ML estimates for possibly hypothetical materials (not first-principles results):

YGaGePd (space group P63/mmc) by ML-DFT (r2SCAN) => hyperbolic window width 0.000 eV
Ga2 Ir1 Ni1 Rh4 (space group P4/mmm) by ML-DFT (r2SCAN) => maximum spin moment within an atomic sphere 0.84 μ_B
Br2 Cu1 O6 (space group P2₁) by ML-r²SCAN+U => estimated E_g^dir 2.11 eV
Ga12 Ir1 Mg3 (space group P4/mmm) by ML-DFT (r2SCAN) => ε″ (interband, 0.75 eV) 119